These calculated values have been blurred a little, so none is exact.

Density functional theory with approximate r2SCAN+rVV10 puts the ideal work of separation (W_sep) for YNiBi(110) on top of TiPtSn(110) at 3.66 J/m^2.
Turning to Cd(0001) on a MnP-type IrSi(011) substrate, the approximate r2SCAN+rVV10 separation work amounts to about 1.46 J/m^2.
If you need the ideal work of separation (W_sep) for MnSe(100) on top of InGaP2(001) [zincblende (100)], approximate r2SCAN+rVV10 gives about 1.4 J/m^2.
For the ideal work of separation (W_sep) of Ba3GeO(010) on top of c-BN(110), approximate r2SCAN+rVV10 yields 1.07 J/m^2.
Entry for C2/c Al2Ge2O7(11-1) on Pnma YCuS2(100): approximate r2SCAN+rVV10 ideal work of separation (W_sep) = about 0.54 J/m^2.
Q: What is the approximate r2SCAN+rVV10 ideal work of separation (W_sep) for Im-3m Cr(100) on I4/m Ba2CaWO6(001) (remark: this method failed a lab check: work of separation)? A: about 2.6 J/m^2.
For CdSnP2(100) on top of ZnGa2O4(100), the ideal work of separation (W_sep) expected from approximate r2SCAN+rVV10 is about 1.24 J/m^2.
The approximate r2SCAN+rVV10 functional places the ideal work of separation (W_sep) for tetragonal BaTiO3(100) on top of MgAl2Se4(0001) at 0.1 J/m^2.
Result for Mo(110) on a TiO2(101) (anatase type) substrate (remark: this method failed a lab check: a work of adhesion's change between two substrates), approximate r2SCAN+rVV10 level, separation work: 1.7 J/m^2.
